{"formula": "Ag2CdGeSe4", "sg": "I-4, No. 82", "case": "T/K = 300", "xc": "ML-DFT-r2SCAN", "50% quantile of the κL-weighted phonon frequency distribution [1/cm]": 29.6}
{"formula": "scheelite O4PY", "case": "T/K = 300", "xc": "ML-DFT-r2SCAN", "50% quantile of the κL-weighted phonon frequency distribution [1/cm]": 91}
{"formula": "K8Y4ErFe3O16", "sg": "P-3m1", "case": "at 300 K", "xc": "ML-r2SCAN+U", "50% quantile of the κL-weighted phonon frequency distribution [1/cm]": 63.4}
{"formula": "Ca2OSb2Sr2", "sg": "R3m, No. 160", "case": "T/K = 300", "xc": "ML-r2SCAN+rVV10", "50% quantile of the κL-weighted phonon frequency distribution [1/cm]": 50.0}
{"formula": "Cr2Ge2Ni2O9", "sg": "P1, No. 1", "case": "T/K = 300", "xc": "ML-r2SCAN+U", "50% quantile of the κL-weighted phonon frequency distribution [1/cm]": 80.9}
{"formula": "FeO6PSr2", "sg": "P-1, No. 2", "case": "T/K = 300", "xc": "ML-r2SCAN+U", "50% quantile of the κL-weighted phonon frequency distribution [1/cm]": 98}
{"formula": "O4SrV2", "sg": "P-1, No. 2", "case": "T/K = 300", "xc": "ML-DFT-r2SCAN", "50% quantile of the κL-weighted phonon frequency distribution [1/cm]": 75.8}
{"formula": "ClInO", "sg": "Pmmn, No. 59", "case": "T/K = 300", "xc": "ML-r2SCAN+rVV10", "50% quantile of the κL-weighted phonon frequency distribution [1/cm]": 57.9}
{"formula": "Na3GdS3", "sg": "P21/c", "case": "at 300 K", "xc": "ML-DFT-r2SCAN", "50% quantile of the κL-weighted phonon frequency distribution [1/cm]": 36.1}
{"formula": "Ga3Hg2LiS7", "sg": "C222, No. 21", "case": "T/K = 300", "xc": "ML-DFT-r2SCAN", "50% quantile of the κL-weighted phonon frequency distribution [1/cm]": 24.7}
{"formula": "CrInO3", "sg": "P63/mmc, No. 194", "case": "T/K = 300", "xc": "ML-r2SCAN+U", "50% quantile of the κL-weighted phonon frequency distribution [1/cm]": 76.3}
{"formula": "LaO12ScSm6", "sg": "P-1, No. 2", "case": "T/K = 300", "xc": "ML-DFT-r2SCAN", "50% quantile of the κL-weighted phonon frequency distribution [1/cm]": 45.2}